crystal, symmetry, system, functional, result
GaCoTi, "F4̄3m, cubic", "neutral v_{Co} defect, at the Co-rich extreme", ML-r²SCAN, ΔM_net 0.2 Bohr magnetons
BiLa₂AsO₆, "Cmc2₁, orthorhombic", temperature: 300 K, ML-r²SCAN, "κL,c 1.9 W/m-K"